## Na3NpS8Y3 (Fmm2, no. 42)
ML-r²SCAN results
optical permittivity ε_opt: 4.89

## Mg2MnO6Ta (P1, no. 1)
ML-HSE results
optical permittivity ε_opt: 4.30

## CaFPZn (P4/nmm, no. 129)
ML-HSE results
optical permittivity ε_opt: 6.29

## GaHO2 (Pmn21, no. 31)
ML-r²SCAN results
electronic part of the relative permittivity at the r²SCAN level: 3.62

## P2SnSr (I-42d, no. 122)
ML-r²SCAN results
optical permittivity ε_opt: 8.8

## C24H32N4O6 (P-1, no. 2)
ML-HSE results
optical permittivity ε_opt: 2.73

## IrO6RuSr2 (R-3, no. 148)
ML-HSE results
optical permittivity ε_opt: 13.5

## Ca2FeBO5 (Pnma)
ML-r2SCAN+U and HSE06 results
optical permittivity ε_opt: 3.61